Machine-learning estimates, not calculations

[estimated hybrid DFT (HSE06)] m-HfO₂, Sr substitutional on Hf adjacent to interstitial vanadium (remark: shallow levels aren't counted): (2-/3-) level's depth below the conduction band minimum = 0.33 eV
[surrogate hybrid DFT (HSE06)] MgO (Fm-3m), C on O's site next to interstitial N: E_bind ((C_O–Nᵢ) (q = +3) from C_O (q = +2) + Nᵢ (q = +1), positive if bound) = 3.74 eV
[estimated DFT (r2SCAN)] GaP (F-43m), N migration by the interstitial mechanism, zinc-blende, charge -2: migration barrier = 1.34 eV
[surrogate hybrid DFT (HSE06)] monoclinic ZrO2 (P21/c), Ge on Zr's site next to Si on Zr's site (remark: shallow levels aren't counted): (0/2-) level relative to the valence band maximum = 3.73 eV
[estimated hybrid DFT (HSE06)] zinc-blende GaAs (F-43m), Si on Ga's site next to interstitial vanadium (V, which isn't a vacancy) (remark: shallow levels aren't counted): (+/0) level relative to the valence band maximum = 1.22 eV
[ML-hybrid DFT (HSE06)] monoclinic Ga₂O₃, C_O–Cd_Ga pair (remark: shallow levels aren't counted): (-/2-) level relative to the valence band maximum = 4.1 eV
[ML-hybrid DFT (HSE06)] GaN, P_N–Mnᵢ pair: E_bind (neutral pair from neutral constituents, positive if bound) = 0.21 eV
[ML-hybrid DFT (HSE06)] 3C-SiC, Sc_C–Nᵢ pair: E_bind (Fermi energy at mid-gap, positive if bound) = 1.79 eV
[estimated DFT (r2SCAN)] Y₂O₃ (#206), Iᵢ migration, bixbyite, q=-1: migration barrier = 1.48 eV
[ML-estimated DFT (r2SCAN)] ZnS (#216), Zn-vacancy-assisted migration of Zn-site Nb, zinc-blende, q=-1: migration barrier = 1.71 eV
[ML-DFT (r2SCAN)] AlAs (F-43m), N migration by the interstitial mechanism, zinc-blende, charge -3: migration barrier = 1.56 eV
[ML-estimated hybrid DFT (HSE06)] HfSiO4 (I41/amd), Al on Hf's site next to interstitial Mn (remark: shallow levels aren't counted): (0/-) level relative to the valence band maximum = 5.08 eV
[estimated hybrid DFT (HSE06)] cubic In₂O₃, Cuᵢ–Nᵢ pair: E_bind ((Cuᵢ–Nᵢ) (q = +3) from Cuᵢ (q = +2) + Nᵢ (q = +1), positive if bound) = -0.29 eV
[ML-estimated hybrid DFT (HSE06)] CaF2 (Fm-3m), C on F's site next to Se on F's site (remark: shallow levels aren't counted): (0/-) level relative to the valence band maximum = 6 eV
[ML-predicted hybrid DFT (HSE06)] alpha-quartz SiO2 (P3221), Al on Si's site next to a vacancy of Si: E_bind (Fermi energy at the conduction band edge, positive if bound) = -2.17 eV
[estimated hybrid DFT (HSE06)] sapphire (Al₂O₃), As_Al–Niᵢ pair: E_bind (Fermi energy at the valence band edge, positive if bound) = -2.38 eV